Machine-learning estimates, not calculations

Calculations on I4/mmm WSi2(101) on a R-3c CaCO3(10-14) substrate with ML-estimated r²SCAN+rVV10 (remark: this method failed a lab check: work of separation) yield a work of separation of 0.67 J m⁻².